Estimates, from a fitted model

# ML-estimated enthalpy of formation [eV/atom]; ML-estimated Debye temperature [K]; ML-estimated average atomic volume [Å^3]
Cu3Rh: -0.01 331 12.30
P4O: -0.51 311 19.75
Na2S3: -0.8 270 22.4
CuAlSnO4F: -2.3 523 11.15
CsPd: -0.08 107 35.5
In2Ga7N9: -0.56 552 12.26
LaSi6: -0.20 456 20.0
Cs2LiErCl6: -2.5 194 28.7
BaAl: -0.25 206 34.4
Y2V4O13 (C2221): -2.9 399 13.94
Re4O7: -1.5 508 10.64
Mg2Co6: -0.04 370 12.74
NaSr3Se3ClO13: -1.9 335 15.29
ZrGe: -0.9 416 18.64
Pd3Cu: -0.08 289 14.07
Br2O7 (C2/c): 0.09 208 15.33
InCl3: -1.4 166 26.5
Ba3Pd4: -0.61 164 26.6
K6NiO4 (P6_3mc): -1.3 272 20.6
As2B: -0.12 432 16.34
LaH6C3O9: -1.5 333 10.53
CuP0.02As0.98O5.5H4: -1.1 390 9.72
CdH8S4Cl2: -0.43 200 15.85
Sr2ZnP2: -1.0 314 25.5
B6TeO12: -2.2 460 11.10
FI: -0.9 138 25.2
CaTlB2PO7: -2.6 409 12.22
Ru2Cd3: 0.12 255 17.86
W2Pb3Cl2S6: -0.72 172 23.3
Bi3Ge3Br2: -0.28 153 29.8
MnBr (F-43m): -0.8 170 25.1
ZnCrO4: -1.7 435 12.48